- a-SiO2/a-HfO2 (oxide layer: 75% Ta + 25% Y): ML-r2SCAN meta-GGA (remark: a learned potential made the glass; this method failed a lab check; the HfO2 is largely crystalline) ΔV_T -0.167 V
- a-SiO2/a-HfO2 (oxide layer: 75% V + 25% Tb): ML-r2SCAN meta-GGA (remark: a learned potential made the glass; this method failed a lab check; the HfO2 is largely crystalline) ΔV_T -0.222 V
- a-SiO2/a-HfO2 (oxide layer: 75% Tb + 25% Pr): ML-r2SCAN meta-GGA (remark: a learned potential made the glass; this method failed a lab check; the HfO2 is largely crystalline) ΔV_T -0.470 V
- a-SiO2/a-HfO2 (oxide layer: 75% Al + 25% Nd): ML-r2SCAN meta-GGA (remark: a learned potential made the glass; this method failed a lab check; the HfO2 is largely crystalline) ΔV_T -0.125 V
- a-SiO2/a-HfO2 (oxide layer: 75% Dy + 25% Pr): ML-r2SCAN meta-GGA (remark: a learned potential made the glass; this method failed a lab check; the HfO2 is largely crystalline) ΔV_T -0.449 V
- a-SiO2/a-HfO2 (oxide layer: 75% Ca + 25% Ac): ML-r2SCAN meta-GGA (remark: a learned potential made the glass; this method failed a lab check; the HfO2 is largely crystalline) ΔV_T -0.830 V
- a-SiO2/a-HfO2 (oxide layer: 75% Po + 25% Ho): ML-r2SCAN meta-GGA (remark: a learned potential made the glass; this method failed a lab check; the HfO2 is largely crystalline) ΔV_T -0.781 V
- a-SiO2/a-HfO2 (oxide layer: 75% Sm + 25% Tb): ML-r2SCAN meta-GGA (remark: a learned potential made the glass; this method failed a lab check; the HfO2 is largely crystalline) ΔV_T -0.480 V
- a-SiO2/a-HfO2 (oxide layer: 50% La + 50% W): ML-r2SCAN meta-GGA (remark: a learned potential made the glass; this method failed a lab check; the HfO2 is largely crystalline) ΔV_T -0.418 V
- a-SiO2/a-HfO2 (oxide layer: 75% Th + 25% Ga): ML-r2SCAN meta-GGA (remark: a learned potential made the glass; this method failed a lab check; the HfO2 is largely crystalline) ΔV_T -0.291 V
- a-SiO2/a-HfO2 (oxide layer: 50% Ce + 50% P): ML-r2SCAN meta-GGA (remark: a learned potential made the glass; this method failed a lab check; the HfO2 is largely crystalline) ΔV_T -0.584 V
- a-SiO2/a-HfO2 (oxide layer: 75% Rb + 25% Mg): ML-r2SCAN meta-GGA (remark: a learned potential made the glass; this method failed a lab check; the HfO2 is largely crystalline) ΔV_T -1.785 V
- a-SiO2/a-HfO2 (oxide layer: 50% Po + 50% Zr): ML-r2SCAN meta-GGA (remark: a learned potential made the glass; this method failed a lab check; the HfO2 is largely crystalline) ΔV_T -0.679 V
- a-SiO2/a-HfO2 (oxide layer: 50% In + 50% Na): ML-r2SCAN meta-GGA (remark: a learned potential made the glass; this method failed a lab check; the HfO2 is largely crystalline) ΔV_T -0.976 V
- amorphous SiO2/HfO2 with an oxide layer of 50% La and 50% Cs: ML-r2SCAN meta-GGA (remark: a learned potential made the glass; this method failed a lab check; the HfO2 is largely crystalline) ΔV_T -1.345 V
- amorphous SiO2/HfO2 with an oxide layer of 75% Cs and 25% Zr: ML-r2SCAN meta-GGA (remark: a learned potential made the glass; this method failed a lab check; the HfO2 is largely crystalline) ΔV_T -1.700 V